Surrogate-model predictions

* Pt3Ge2(100) on NdHg(110): ML-r²SCAN+rVV10 interface separation energy 3.11 J m-2